Surrogate-model predictions

| compound | functional | remark | work of separation [J/m²] |
|---|---|---|---|
| film of cubic ZrRh3(111) on delafossite PtCoO2(0001) | ML-r²SCAN+rVV10 | - | 6.2 |
| film of orthorhombic Zr2Se(100) on orthorhombic yttrium orthoaluminate (100) | ML-r²SCAN+rVV10 | this method failed a lab check: work of separation | 1.3 |
| film of tetragonal Sr2Nb5O9(001) on cubic YPd3(100) | ML-r²SCAN+rVV10 | - | 2.4 |
| film of orthorhombic titanium monosilicide (110) on tetragonal HfSiS(001) | ML-r²SCAN+rVV10 | - | 0.8 |
| film of cubic YIr2(110) on face-centered cubic palladium(110) | ML-r²SCAN+rVV10 | - | 4.8 |
| film of cubic cobalt disilicide (110) on scheelite-type SrZnF4(001) | ML-r²SCAN+rVV10 | this method failed a lab check: work of separation | 0.5 |
| P6/mmm ScB2(11-20) on Pbcn BiVO4(010) | ML-r²SCAN+rVV10 | this method failed a lab check: work of separation | 2.2 |
| P-43m Cu3TaS4(110) on Pnma CaTiO3(100) | ML-r²SCAN+rVV10 | - | 0.9 |
| film of Pu2C3-type yttrium sesquicarbide (100) on rhombohedral LiPb(10-11) | ML-r²SCAN+rVV10 | - | 1.6 |
| film of tetragonal Mo3B2(201) on cubic LaPd3(100) | ML-r²SCAN+rVV10 | - | 3.8 |
| film of γ-Sr2GeSe4(100) on orthorhombic calcium titanate (100) | ML-r²SCAN+rVV10 | - | 0.7 |
| Cmce Ga(100) on P63/mmc Ru(0001) | ML-r²SCAN+rVV10 | - | 3.7 |
| Fm-3m LuS(100) on Fd-3m LuIr2(111) | ML-r²SCAN+rVV10 | - | 3 |
| film of monoclinic Sr2Ru3O10(10-1) on cubic aluminum phosphide (110) | ML-r²SCAN+rVV10 | this method failed a lab check: work of separation | 2.8 |
| film of antifluorite dirhodium phosphide (100) on full-Heusler Co2FeAl(110) | ML-r²SCAN+rVV10 | - | 4.7 |
| film of tetragonal barium titanate (110) on chalcopyrite CaGeN2(110) | ML-r²SCAN+rVV10 | - | 1.1 |
| film of cubic zinc ferrite (100) on cubic Mg3NF3(100) | ML-r²SCAN+rVV10 | - | 1.6 |
| film of cubic lanthanum(100) on cubic Sr3SnO(100) | ML-r²SCAN+rVV10 | - | 1.7 |
| I4/mmm WSi2(101) on P63/mmc Dy(0001) | ML-r²SCAN+rVV10 | - | 3.7 |
| film of rhombohedral CuRhO2(10-11) on B1 magnesium oxide (100) | ML-r²SCAN+rVV10 | - | 1 |
| aluminum(001)/rutile-type germanium dioxide (110) stack | ML-r²SCAN+rVV10 | this method failed a lab check: a work of adhesion's change between two substrates | 1.4 |
| Cmcm CaAg(010) on Pnma NiSi(111) | ML-r²SCAN+rVV10 | - | 2.2 |
| Pm-3m CsBr(110) on I-42d CuAlS2(110) | ML-r²SCAN+rVV10 | - | 0.5 |
| film of tetragonal FeNi(101) on monoclinic arsenic triselenide (010) | ML-r²SCAN+rVV10 | this method failed a lab check: work of separation | 1.8 |